ML estimates for real and hypothetical materials (not first-principles results):

Compound, Symmetry, Case, Method, Remark, Transition level above valence band (0/-1) [eV]
Sr6CdSn(BO3)6, R-3, O vacancy, ML-HSE06, further charges may be stable, 5.22
ZnGeAsP, Cc, Li on Zn's site, ML-DD-RSH-CAM, further charges may be stable, 0.00
P2O5, P4_12_12, P-site vacancy, ML-r2SCAN with HSE06 band edges, further charges may be stable, 2.59
TiMg3BaN4, Cm, substitutional K impurity at the Ba site, ML-DD-RSH-CAM, further charges may be stable, 0.85
LaSrAsSe, R3m, substitutional Mg impurity at the La site, ML-r2SCAN+rVV10 with HSE06 band edges, further charges may be stable, 0.08
AlGa7As8, F-43m, substitutional Ge impurity at the As site, ML-HSE06, further charges may be stable, 0.06
VMn2Tl2Se4, C2/m, Tl on the vanadium site, ML-r2SCAN with HSE06 band edges, further charges may be stable, 0.66
MgSiAs2, I-42d, substitutional S impurity at the As site, ML-r2SCAN with HSE06 band edges, further charges may be stable, 1.54
CrNdSe3, Pnma, Cr-site vacancy, ML-r2SCAN+rVV10 with HSE06 band edges, further charges may be stable; 4f levels left out, 0.12
Au2ZnSiSe4, Pmn21, Au on Zn's site, ML-r2SCAN with HSE06 band edges, further charges may be stable, 0.19
CdBeGe2P4, I-4, Ge on the Be site, ML-DD-RSH-CAM, further charges may be stable, 1.82
Ga2S3, P61, P on S's site, ML-r2SCAN with HSE06 band edges, further charges may be stable, 0.82
TlHf2LaLi9N7, Cmcm, Tl-site vacancy, ML-HSE06, further charges may be stable, 0.52
CaMg3S4, P-43m, Ca on the S site, ML-HSE06, further charges may be stable, 4.29
ZnFeSe2, C2/c, Fe-site vacancy, ML-HSE06, further charges may be stable, 0.59
SnZnSbAs, Cc, substitutional C impurity at the As site, ML-r2SCAN+rVV10 with HSE06 band edges, further charges may be stable, 0.01
AlLi3F6, Pna2_1, substitutional Ni impurity at the Al site, ML-r2SCAN with HSE06 band edges, further charges may be stable, 4.03
antifluorite K2Te, -, substitutional Si impurity at the Te site, ML-HSE06, further charges may be stable, 2.49
GaZnCsSe3, Cm, Cs-site vacancy, ML-HSE06, further charges may be stable, 0.23
CaGeSiO5, C2/c, substitutional Li impurity at the Ca site, ML-r2SCAN with HSE06 band edges, further charges may be stable, 1.56
YCuO2, R-3m, Mg on Cu's site, ML-HSE06, further charges may be stable, 2.86
RbTcO4, I41/a, Te on O's site, ML-HSE06, further charges may be stable, 4.48
Sr3P4, Fdd2, Ge on P's site, ML-DD-RSH-CAM, further charges may be stable, 0.84
InTm2Na3Se6, C2/m, substitutional Cu impurity at the In site, ML-HSE06, further charges may be stable; 4f levels left out, 0.45
SiO2, Cc, substitutional C impurity at the O site, ML-HSE06, further charges may be stable, 5.22
SiSn7P7H7Ru2O28, P1, N on O's site, ML-DD-RSH-CAM, further charges may be stable, 1.82
V2O11Se2, C2/c, substitutional Si impurity at the vanadium site, ML-HSE06, further charges may be stable, 3.26
Au2MnF8, P2_1/c, substitutional O impurity at the F site, ML-r2SCAN with HSE06 band edges, further charges may be stable, 2.52
TaLaO4, P2_1/c, substitutional W impurity at the Ta site, ML-HSE06, further charges may be stable, 4.14
CuY3GeS7, P6_3, substitutional Al impurity at the Ge site, ML-r2SCAN with HSE06 band edges, further charges may be stable, 0.30
PbNiF6, R-3, F-site vacancy, ML-DD-RSH-CAM, further charges may be stable, 5.35